# Properties predicted by machine learning for real and hypothetical materials (not simulated directly)

When the (001) surface of Cu2Zn2O3 (P42/nmc) (from the bulk band edges) is calculated with ML-r2SCAN, the ionization energy is 4.62 eV. When amorphous Al0.4Y0.33Si0.27O1.189N0.297 is calculated with ML-r2SCAN (remark: a learned potential made the glass), the estimated gap with tail states is 3.54 eV. When amorphous 44.2Al2O3–22.5Ta2O5–33.3SiO2 (mol%) is calculated with ML-r2SCAN with HSE06's shift (remark: a learned potential made the glass; this method failed a lab check), the estimated Tauc gap is 5.08 eV. When monolayer HfS2 on Rh(110) is calculated with ML-r2SCAN+rVV10, the unrelaxed work of separation is 2.09 J/m². When Ge and Ru on each other's sites in ScRu4Ge2 (scandium ruthenium germanide) (P42/mnm, tetragonal) (charge: 0) is calculated with ML-r2SCAN, the energy to exchange two nearby atoms is 1.49 eV. When BaTiNb3B7 (C2/m) is calculated with ML-r2SCAN, quasi-harmonic to first order, the mean linear thermal expansion at 300 K by r2SCAN is 6.3 10⁻⁶/K. We ran ML-r2SCAN with hybrid band edges on the a-Ti0.9Ga0.1O1.95/indium phosphide interface (remark: a learned potential made the glass; this method failed a lab check) and found that its electron barrier is 1.28 eV. We ran ML-r2SCAN on a (10-3)-oriented surface of Cs2BrCl5 (P21/m, monoclinic) and found that its ionization energy is 6.46 eV. We ran ML-r2SCAN+rVV10 on amorphous 65MgO–35ZrO2 (mol%) (remark: a learned potential made the glass) and found that its density is 4.11 g/cm³. We ran ML-HSE06 on EuDyCu11P3O16 (P-1) (remark: 4f levels left out) and found that its estimated band gap is 0.80 eV. When Bi4Au2O9 (bismuth gold oxide) (Pbcn, orthorhombic) is calculated with ML-r2SCAN, the energy of formation is -0.92 eV/atom. When amorphous Si0.79B0.21O0.758N0.758 is calculated with ML-r2SCAN+rVV10 (remark: a learned potential made the glass), the formation energy is -1.85 eV/atom. We ran ML-HSE06 on MnF3 (manganese fluoride) (C2/c, monoclinic) and found that its estimated band gap is 2.40 eV. When La2HAsO2 (Cmcm, orthorhombic) is calculated with ML-HSE06, the electronic permittivity is 6.70. We ran ML-r2SCAN+rVV10 on a neutral vacancy on the Ba sublattice (V_Ba) in Ba-Hg-Bi compound BaHg3Bi2 (P6/mmm, hexagonal) (μ_Ba at the Ba-rich limit) and found that its defect formation energy is 3.26 eV. We ran ML-r2SCAN on the Ti2Pd/AlGaN2(000-1) contact and found that its interface energy is -0.60 J/m². We ran ML-r2SCAN on the Mg-Ir-Al compound Mg6Ir7Al16 (Fm-3m, cubic) and found that its estimated band gap is 0.00 eV. When cubic strontium titanate (110) on a rhombohedral thallium bismuth sulfide (10-14) substrate, lattice match 2 is calculated with ML-r2SCAN+rVV10 (remark: this method failed a lab check), the work of separation is 0.62 J/m². When glassy Pb₀.₅Mg₀.₅OxNy (N/(N+O) = 0.43) is calculated with ML-r2SCAN+rVV10 (remark: a learned potential made the glass), the density is 6.10 g/cm³. When Tl5Se (thallium selenide) (C2/m, monoclinic) is calculated with ML-r2SCAN, the shear modulus is 6.9 GPa. When a tetragonal barium titanate (100)/orthorhombic dicalcium germanide (011) heterostructure is calculated with ML-r2SCAN+rVV10 with HSE06 band edges, the valence offset (film less substrate) is -3.40 eV. When Dy and Ho on each other's sites in K4HoDy3Te8 (potassium holmium dysprosium telluride) (R-3m, rhombohedral) (charge: 0) is calculated with ML-r2SCAN+rVV10, the energy to exchange two nearby atoms is -0.07 eV. We ran ML-r2SCAN+D3 on amorphous Ge26Sb13As12Te49 (remark: a learned potential made the glass) and found that its estimated gap without tail states is 0.99 eV. When a Se antisite on the Zn site (Se_Zn) in MgZn2Se3 (magnesium zinc selenide) (Cc, monoclinic) is calculated with ML-HSE06 (remark: further charges may be stable), the transition level above valence band (0/-1) is 1.97 eV.